Estimates from a network trained on simulations for materials that may not exist (not first-principles results)

[ML-HSE06] BaLaAuS3 in P6_3/m, hexagonal: estimated band gap = 2.39 eV
[ML-HSE06] NdCrOSe2 in C2/m, monoclinic (remark: 4f levels left out): estimated band gap = 0.45 eV